Learned estimates of DFT results for real and hypothetical materials (not first-principles results):

ML-r²SCAN with HSE06 band edges run on IrP2 in P21/c, carbon dopant on a phosphorus site, optimal growth conditions for forming the defect (remark: further charges may be stable) finished: midgap formation energy = 2.51 eV
ML-r²SCAN with HSE06 band edges run on Mg3N2 in Ia-3, lithium interstitial, optimal growth conditions for forming the defect (remark: further charges may be stable) finished: midgap formation energy = -0.35 eV
ML-r²SCAN with HSE06 band edges run on Li2SiO3 in Cmc21, interstitial oxygen, optimal growth conditions for forming the defect (remark: further charges may be stable) finished: midgap formation energy = 2.88 eV
ML-r²SCAN+rVV10 with HSE06 band edges run on CuGaS2 in I4/mcm, N on Ga's site, in the growth that favours it most (remark: further charges may be stable) finished: midgap formation energy = 2.92 eV
an ML model of the study of a defect (r²SCAN+rVV10, against HSE06's band edges) run on Zn4InAsSe4 in R3m, copper dopant on a zinc site (remark: further charges may be stable) finished: E_form (mid-gap Fermi level, growth conditions favoring the defect) = 0.14 eV
ML-r²SCAN with HSE06 band edges run on ordered Ga0.25Al0.75N in Cm, gallium vacancy, optimal growth conditions for forming the defect (remark: further charges may be stable) finished: midgap formation energy = 6.88 eV
an ML model of the study of a defect (r²SCAN, against HSE06's band edges) run on Mg2ZnO3 in P-3m1, hydrogen interstitial (remark: further charges may be stable) finished: E_form (mid-gap Fermi level, growth conditions favoring the defect) = 1.51 eV
ML-r²SCAN with HSE06 band edges run on GeAs2O5 in Pnma, antisite germanium on the arsenic sublattice, optimal growth conditions for forming the defect (remark: further charges may be stable) finished: midgap formation energy = 1.40 eV
ML-r²SCAN+rVV10 with HSE06 band edges run on BP in F-43m, germanium dopant on a boron site, optimal growth conditions for forming the defect (remark: further charges may be stable) finished: midgap formation energy = 1.88 eV
ML-r²SCAN with HSE06 band edges run on SrGa2S4 in Fddd, silicon dopant on a gallium site, optimal growth conditions for forming the defect (remark: further charges may be stable) finished: midgap formation energy = 0.16 eV
ML-r²SCAN with HSE06 band edges run on TiGeO4 in Cmmm, S on Ge's site, in the growth that favours it most (remark: further charges may be stable) finished: midgap formation energy = 0.92 eV
ML-r²SCAN+rVV10 with HSE06 band edges run on As4S4 in C2/c, Ge on S's site, in the growth that favours it most (remark: further charges may be stable) finished: midgap formation energy = 1.78 eV
ML-r²SCAN with HSE06 band edges run on cubic double perovskite Sr2InSbO6, cadmium dopant on an indium site, optimal growth conditions for forming the defect (remark: further charges may be stable) finished: midgap formation energy = 0.57 eV
an ML model of the study of a defect (r²SCAN, against HSE06's band edges) run on Cs3Zn3P5N2O14 in Pmm2, hydrogen interstitial (remark: further charges may be stable) finished: E_form (mid-gap Fermi level, growth conditions favoring the defect) = 1.19 eV
ML-r²SCAN with HSE06 band edges run on Ca2AlSbO6 in P21/c, F on O's site, in the growth that favours it most (remark: further charges may be stable) finished: midgap formation energy = 0.58 eV
ML-r²SCAN with HSE06 band edges run on Sr3Co(CN)3 in P63/m, interstitial H, in the growth that favours it most (remark: further charges may be stable) finished: midgap formation energy = 0.75 eV
ML-r²SCAN+rVV10 with HSE06 band edges run on BaAs2P in C2, P on Ba's site, in the growth that favours it most (remark: further charges may be stable) finished: midgap formation energy = 2.04 eV
ML-r²SCAN with HSE06 band edges run on SrMoO4 in I41/a, interstitial H, in the growth that favours it most (remark: further charges may be stable) finished: midgap formation energy = 0.68 eV
an ML model of the study of a defect (r²SCAN+rVV10, against HSE06's band edges) run on GeS in Pnma, bismuth dopant on a sulfur site (remark: further charges may be stable) finished: E_form (mid-gap Fermi level, growth conditions favoring the defect) = 1.36 eV
ML-r²SCAN with HSE06 band edges run on layered perovskite BaLa2In2O7, fluorine interstitial, optimal growth conditions for forming the defect (remark: further charges may be stable) finished: midgap formation energy = 0.67 eV
ML-r²SCAN with HSE06 band edges run on Sc2WO6 in P42/mnm, zirconium dopant on a scandium site, optimal growth conditions for forming the defect (remark: further charges may be stable) finished: midgap formation energy = -0.75 eV
ML-r²SCAN with HSE06 band edges run on YOF in P4/nmm, V on Y's site, in the growth that favours it most (remark: further charges may be stable) finished: midgap formation energy = 1.61 eV
an ML model of the study of a defect (r²SCAN+rVV10, against HSE06's band edges) run on Cs3RbCu2As2 in Pm, interstitial H (remark: further charges may be stable) finished: E_form (mid-gap Fermi level, growth conditions favoring the defect) = 1.10 eV
an ML model of the study of a defect (r²SCAN, against HSE06's band edges) run on La3EuO4Cl4 in Pmm2, germanium dopant on a europium site (remark: further charges may be stable) finished: E_form (mid-gap Fermi level, growth conditions favoring the defect) = 1.74 eV